# Neural-network predictions for possibly hypothetical materials (not calculations)

With ML-r2SCAN+rVV10 with HSE06 band edges, we obtain for S at the Cl position (S_Cl) in monoclinic Cl3NbSe in No. 13 (in the growth limit that most favours this defect) (remark: further charges may be stable) a formation energy for EF in the middle of the band gap of 0.76 eV.
Calculations on interstitial N (N_i) in monoclinic CdHfHgN4Ti in No. 4 with ML-HSE06 hybrid DFT (remark: further charges may be stable) yield a (-/0) CTL above the VBM of 1.57 eV.
With ML-r2SCAN with HSE06 band edges, we obtain for a vacant vanadium site (Va_V) in monoclinic Au3Cu3PS8V in No. 12 (remark: further charges may be stable) a (-/0) CTL above the VBM of 0.70 eV.
Calculations on the IrSn2/c-BN(001) contact with ML-r2SCAN with HSE06 band edges (remark: this method failed a lab check) yield an n-SBH of 3.40 eV.
Calculations on ZrBi on Ge(110) with ML-r2SCAN meta-GGA yield an interface energy of 0.22 J/m^2.
With ML-r2SCAN meta-GGA, we obtain for orthorhombic Al2Ca3GaLi2Mo4N11 in No. 58 an E_form of -1.05 eV atom⁻¹.
With ML-r2SCAN meta-GGA, we obtain for the Cr_Mo + Mo_Cr antisite pair in rhombohedral CrMoV2 in No. 166 (charge: 0) a total energy change on exchanging the positions of two nearby atoms of -0.09 eV.
Calculations on monoclinic CaMg2O24Ru6Sr7 in No. 8 with ML-r2SCAN+U yield a shear modulus of elasticity of 78 GPa.
With ML-r2SCAN meta-GGA, we obtain for Ti8Si3RuRh7 in P-6 a predicted band gap of 0.00 eV.
Calculations on monoclinic Cl15Cs6Er2Rh in No. 14 with ML-r2SCAN+rVV10 (remark: without LO-TO splitting) yield a highest-frequency Γ mode without LO–TO splitting of 322 cm^-1.
With ML-r2SCAN+rVV10 with HSE06 band edges, we obtain for F-43m LiAlSi(110) on Pbam Ca2SnO4(010) a valence-band offset (LiAlSi minus Ca2SnO4) of 3.59 eV.
Calculations on Si at the Ge position (Si_Ge) in rhombohedral BaF6Ge in No. 166 with ML-HSE06 hybrid DFT (remark: further charges may be stable) yield a (-/0) CTL above the VBM of 7.36 eV.
With ML-r2SCAN meta-GGA, we obtain for germanium dissolved at low concentration in A15 Ta a solution energy referenced to the solute's elemental chemical potential of -0.79 eV.
Calculations on monoclinic As2Au3HO8 in No. 12 with ML-r2SCAN meta-GGA yield a compression modulus of 35.4 GPa.
With ML-HSE06 with spin–orbit coupling, we obtain for GaAs0.3125Sb0.6875/In0.6875Ga0.3125As on GaSb(001) (remark: this method failed a lab check) a conduction-band offset (In0.6875Ga0.3125As minus GaAs0.3125Sb0.6875) of -0.51 eV.
With ML-r2SCAN meta-GGA, we obtain for tin dissolved at low concentration in tetragonal Ir in No. 141 a solution energy referenced to the solute's elemental chemical potential of 0.70 eV.
Calculations on rhombohedral Bi2LiSbSn in No. 166 with ML-HSE06 hybrid DFT yield a predicted band gap of 0.00 eV.
Calculations on triclinic Ca2CrN3 in No. 2 with ML-TASK yield a predicted band gap of 1.12 eV.
With ML-HSE06 hybrid DFT, we obtain for orthorhombic HfLiO3Rb in No. 40 a predicted band gap of 5.68 eV.
With ML-r2SCAN+rVV10, we obtain for amorphous 44.8HfO2–40.2ZrO2–14.9Al2O3 (mol%) (remark: a learned potential made the glass) a formation energy per atom (E_form) of -3.59 eV atom⁻¹.
With ML-r2SCAN+rVV10, we obtain for orthorhombic Ba5Bi2Sn in No. 62 a mh of 1.39 mₑ.
Calculations on amorphous 59.2SiO2–18.3La2O3–11.3Al2O3–11.3Y2O3 (mol%) with ML-r2SCAN meta-GGA (remark: a learned potential made the glass) yield a predicted band gap (tail states included) of 4.52 eV.
Calculations on amorphous Si67Zn19In14 oxide with ML-r2SCAN+rVV10 (remark: a learned potential made the glass) yield a Young's modulus of 69 GPa.
Calculations on a two-layer NbMnS5 slab with ML-r2SCAN+rVV10 (remark: this method failed a lab check) yield a work of separation of 0.354 J/m^2.